This document contains no calculations or measurements, only machine-learned estimates of what each named method would give. Some random noise has been added.

[ML-HSE06] The binding energy (positive if they attract) (between neutral defects) for interstitial Fe next to interstitial Ru in diamond cubic Si (Fd-3m) is 1.1 eV.
Question: For an interstitial Sc atom where Nb3Ge meets Ge(110) (remark: an idealized interface), what is the segregation energy per atom (most stable interface position minus a position inside the semiconductor) in ML-r²SCAN? Answer: -3.0 eV.
We consider an interstitial Fe atom at the interface of Er5Si3 on Si(001) (remark: an idealized interface), for which the ML-r²SCAN energy of segregation (dopant at the optimal interface site minus dopant in the semiconductor) is about -1.70 eV.
When an extra N atom between lattice sites at the boundary between Ge(001) and a film of HfO2 (remark: an idealized interface; a learned potential made the glass) is treated with ML-r²SCAN, the bulk-to-interface segregation energy is -0.50 eV.
Modelling the (Se(O) + Na(i)) complex in cubic scandium oxide with ML-HSE06, one finds that the Eb (> 0 is attractive) for neutral pair from neutral constituents is -0.2 eV.
The ML-HSE06 value of the complex binding energy (neutral pair from neutral constituents, energy released on pairing) for the vacancy-nitrogen pair (V_Si–N_Si) in zincblende SiGe (No. 216, an ordered alloy) is about 0.9 eV.
Next is one Pt atom in an interstitial position at the interface between SnO2 and Si(001) (remark: an idealized interface; a learned potential made the glass), where ML-r²SCAN puts the segregation energy (energy change on moving the dopant from inside the semiconductor to its most stable interface site) at -0.4 eV.
For the Ag_i–S_O complex in anatase titanium dioxide, the E_b (> 0 is attractive) for neutral pair from neutral constituents at the ML-HSE06 level of theory is 0.3 eV.
What does ML-r2SCAN+rVV10 give for the relaxed separation work (lower of the values for leaving the impurity on the film or on the substrate) of the Na(110)/Si-terminated CoSi(111) interface after the addition of a sheet density of 3.8e14 Ti atoms per cm² (remark: this method has passed no lab check, and failed one on pairs that react)? about 1.43 J/m².
For a system consisting of an adsorbed N atom and a single Li adatom side by side in 1L MoTe2 (remark: all defects neutral), the ML-HSE06 binding energy is 1.7 eV.
The ML-r²SCAN number for the segregation energy (energy change on moving the dopant from inside the semiconductor to its most stable interface site) of Nb3Ga on Ge(110) with Sc at an interstitial site at the interface (remark: an idealized interface) is -2.4 eV.
The value we adopt for the ML-r²SCAN impurity-modified work of separation of Pt(001) in contact with InTaO4(010) across an interface containing 12.0 atoms of C per square nanometre (remark: not checked against measurements) is 0.59 J/m².
